{"formula": "CuMg2BSe4", "sg": "#121", "case": "Cu_Mg", "xc": "ML-DD-RSH-CAM", "remark": "further charges may be stable", "donor ionization energy (+/0) [eV]": 2.89}
{"formula": "Y3Cu3Sn4", "sg": "#45", "case": "Cu_i", "xc": "ML-HSE", "remark": "further charges may be stable", "donor ionization energy (+/0) [eV]": 0.08}